Machine-learning estimates, not calculations

compound; symmetry; system; functional; E_bind ((Se_Si-Sn_Si)⁰ from Se_Si⁰ + Sn_Si⁰, positive means attraction) [eV]
zinc-blende SiGe; F-43m, no. 216; nearest-neighbor Se_Si–Sn_Si pair, long-range-ordered alloy; surrogate DFT-HSE06; 0.1